Learned estimates of DFT results (not simulated directly):

Calculations on an AuCu contact to F-terminated diamond (100) with ML-r²SCAN with HSE06 band edges (remark: this method failed a lab check) yield an electron barrier of 1.61 eV. Calculations on BeCr3Hg3O16 (space group #14) with ML-DFT-HSE06 yield an electronic permittivity of 3.46. Calculations on Ba3Se2S (space group #164) with ML-r²SCAN+rVV10 yield a shear modulus of 25.0 GPa. Calculations on the (112) facet of Li3GaSb3NO (space group #44) with ML-DFT-r2SCAN yield a work function of 4.15 eV.